Surrogate-model predictions for possibly hypothetical materials:

When Li2Y2H6Ru (Cm, monoclinic) is calculated with ML-r²SCAN, the static dielectric constant is 18.9. We ran ML-r²SCAN on TiSiSnO6 (R3, rhombohedral) and found that its static dielectric constant is 20.6.